Estimated by a model fitted to DFT

Crystal, Functional, Remark, Ideal work of separation [J m-2]
TaN(10-11) (P-6m2) on hexagonal BN(0001), ML-r2SCAN+rVV10, this method failed a lab check: work of separation, 0.97
rhombohedral AlF3(10-11) on SiO2(101) (I-42d), ML-r2SCAN+rVV10, -, 2.18
D03 LaMg3(100) on hexagonal ScB2(0001), ML-r2SCAN+rVV10, -, 3.96
cubic SrMg(111) on tetragonal Pd4Se(100), ML-r2SCAN+rVV10, -, 3.5
cubic ScAl3(111) on rhombohedral AgScO2(0001), ML-r2SCAN+rVV10, this method failed a lab check: work of separation, 1.97
cubic Na2Se(111) on tetragonal BiOI(001), ML-r2SCAN+rVV10, -, 0.25
rhombohedral RbNdSe2(10-14) on cubic Li2Te(110), ML-r2SCAN+rVV10, -, 0.46
Fm-3m YH2(110) on Pm-3m PrHg(110), ML-r2SCAN+rVV10, -, 1.81
Fm-3m Ca(111) on P-3m1 Pr2O3(0001), ML-r2SCAN+rVV10, this method failed a lab check: work of separation, 1.38
C15 YPt2(111) on β-Ta2N(11-2-1), ML-r2SCAN+rVV10, -, 3.95
CuPd(110) on top of Ta-ended tungsten carbide-structured TaN(0001), ML-r2SCAN+rVV10, "this method has passed no lab check, and failed one on pairs that react", 5
Fm-3m BaO(100) on C2/m As2Te3(001), ML-r2SCAN+rVV10, -, 0.56
orthorhombic ZrSi(010) on L12 ScRh3(100), ML-r2SCAN+rVV10, -, 6.23
Pnma Nb2C(201) on Cmce LaOS(110), ML-r2SCAN+rVV10, this method failed a lab check: work of separation, 2.93
bcc Nb(110) on L12 NbRh3(110), ML-r2SCAN+rVV10, -, 5.03
P-3m1 PtSe2(0001) on F-43m ScPtSb(100), ML-r2SCAN+rVV10, this method failed a lab check: work of separation, 0.83
orthorhombic Ru5Si3(110) on orthorhombic Sr3As4(010), ML-r2SCAN+rVV10, this method failed a lab check: work of separation, 2.35
cubic ZrRu(110) on monoclinic CuAl(001), ML-r2SCAN+rVV10, -, 3.48
rutile IrO2(110) on orthorhombic Ru2Si(001), ML-r2SCAN+rVV10, -, 3.08
Cmcm HfSi2(001) on Cmcm HfGe2(010), ML-r2SCAN+rVV10, -, 2.64
Ir(111) on top of Mo-ended MoB2(0001), ML-r2SCAN+rVV10, "this method has passed no lab check, and failed one on pairs that react", 5.53
orthorhombic BaI2(001) on rhombohedral InSe(0001), ML-r2SCAN+rVV10, -, 0.2
I4/mcm Mo5Si3(110) on C2/m Nb6C5(11-1), ML-r2SCAN+rVV10, -, 3.54
rock-salt LiF(100) on orthorhombic Rh2S3(100), ML-r2SCAN+rVV10, -, 0.31